SrWS₂N (P1) by ML-DFT (r2SCAN) → G 40.7 GPa